Estimated by a model fitted to DFT

Crystal  Space group  Case  Functional  Remark  Result
h-boron nitride  #194  silver incorporated on the boron sublattice adjacent to aluminum incorporated on the boron sublattice  surrogate HSE06 hybrid DFT  shallow levels aren't counted  (-1/-2) thermodynamic transition level below the conduction band edge 2.49 eV
alpha-alumina  -  beryllium incorporated on the aluminum sublattice adjacent to zirconium incorporated on the aluminum sublattice  ML-predicted HSE06 hybrid DFT  -  binding energy of the complex (isolated defects minus complex) for Be(Al)[-1] + Zr(Al)[+1] → (Be(Al)–Zr(Al))[0] 0.81 eV
diamond-cubic germanium  -  substitutional vanadium atom adjacent to a lithium interstitial defect  ML-HSE06 hybrid DFT  -  binding energy of the complex (isolated defects minus complex) for neutral pair from neutral constituents 1.28 eV
monoclinic hafnium oxide  #14  diffusion of oxygen-site nitrogen via oxygen vacancies, charge state -1  ML-estimated HSE06 hybrid DFT  -  migration barrier 3.21 eV
zinc blende SiGe  -  phosphorus incorporated on the silicon sublattice adjacent to interstitial germanium, ordered mixed crystal  ML-HSE06 hybrid DFT  -  binding energy of the complex (isolated defects minus complex) for neutral pair from neutral constituents 0.52 eV
wurtzite GaN  P63mc  Ta on Ga's site next to Y on Ga's site  surrogate HSE06 hybrid DFT  -  binding energy of the complex (isolated defects minus complex) for neutral pair from neutral constituents 0.26 eV
Ga2O3  C2/m  Pt migration by the interstitial mechanism, β-phase, charge +1  ML-r2SCAN meta-GGA  -  migration barrier 0.62 eV
diamond-cubic silicon  #227  diffusion of silicon-site nickel via silicon vacancies, charge state +2  ML-r2SCAN meta-GGA  -  migration barrier 1.33 eV
4H-silicon carbide  -  aluminum incorporated on the silicon sublattice adjacent to fluorine incorporated on the carbon sublattice  ML-predicted HSE06 hybrid DFT  -  binding energy of the complex (isolated defects minus complex) for Al(Si)[-1] + F(C)[+3] → (Al(Si)–F(C))[+2] 2.29 eV
zinc-blende GaAs  F-43m  Si on Ga's site next to interstitial C  ML-predicted HSE06 hybrid DFT  -  binding energy of the complex (isolated defects minus complex) for Fermi level at the valence band maximum 0.18 eV
monoclinic zirconia  #14  phosphorus incorporated on the oxygen sublattice adjacent to a fluorine interstitial defect  ML-predicted HSE06 hybrid DFT  shallow levels aren't counted  (+4/+2) thermodynamic transition level above the valence band edge 2.36 eV
cubic gallium phosphide  -  tellurium incorporated on the phosphorus sublattice adjacent to a carbon interstitial defect  ML-predicted HSE06 hybrid DFT  -  binding energy of the complex (isolated defects minus complex) for Fermi level at the conduction band minimum 1.14 eV
α-quartz silica  -  vacancy on the oxygen sublattice adjacent to a lithium interstitial defect  ML-estimated HSE06 hybrid DFT  -  binding energy of the complex (isolated defects minus complex) for neutral pair from neutral constituents 1.42 eV
zinc blende aluminum arsenide  #216  molybdenum hopping between interstitial positions, charge state +1  surrogate r2SCAN meta-GGA  -  migration barrier 1.37 eV
α-quartz GeO2  P3121  Al on Ge's site next to La on Ge's site  ML-predicted HSE06 hybrid DFT  -  binding energy of the complex (isolated defects minus complex) for Al(Ge)[-1] + La(Ge)[0] → (Al(Ge)–La(Ge))[-1] 0.74 eV
bixbyite scandium oxide  #206  carbon hopping between interstitial positions, charge state 0  estimated r2SCAN meta-GGA  -  migration barrier 2.29 eV
zinc blende ZnSe  #216  carbon hopping between interstitial positions, charge state +2  surrogate r2SCAN meta-GGA  -  migration barrier 0.88 eV
TaC  Fm-3m  Ag migration by the vacancy mechanism, rock-salt, on C's site, paired with a vacancy of C  surrogate r2SCAN meta-GGA  -  migration barrier 4.49 eV
fcc iridium  #225  boron hopping between interstitial positions  ML-estimated r2SCAN meta-GGA  -  migration barrier 1.29 eV
rhombohedral lithium tantalate  #161  platinum hopping between interstitial positions, charge state 0  estimated r2SCAN meta-GGA  -  migration barrier 1.24 eV
cubic yttrium oxide  -  nitrogen incorporated on the oxygen sublattice adjacent to phosphorus incorporated on the oxygen sublattice  estimated HSE06 hybrid DFT  -  binding energy of the complex (isolated defects minus complex) for N(O)[+1] + P(O)[+3] → (N(O)–P(O))[+4] 3.6 eV
HfZrO₄ (HZO)  #7  indium incorporated on the zirconium sublattice adjacent to tellurium incorporated on the oxygen sublattice, ordered mixed crystal  surrogate HSE06 hybrid DFT  -  binding energy of the complex (isolated defects minus complex) for Fermi level in the middle of the gap 0.5 eV
cubic boron arsenide  -  chlorine interstitial defect adjacent to a chlorine interstitial defect  surrogate HSE06 hybrid DFT  shallow levels aren't counted  (+2/+1) thermodynamic transition level above the valence band edge 0.42 eV
MgO (magnesium oxide)  #225  tin incorporated on the magnesium sublattice adjacent to a vacancy on the oxygen sublattice  ML-estimated HSE06 hybrid DFT  -  binding energy of the complex (isolated defects minus complex) for Fermi level in the middle of the gap 1.12 eV